Estimated by a model fitted to DFT

1. Os(0001)/HfSi(210) stack: estimated r2SCAN+rVV10 (remark: this method has passed no lab check, and failed one on pairs that react) work of separation 4.63 J m-2
2. Pm-3m CsCl(110) on Pnnm FeAs2(010): estimated r2SCAN+rVV10 work of separation 0.23 J m-2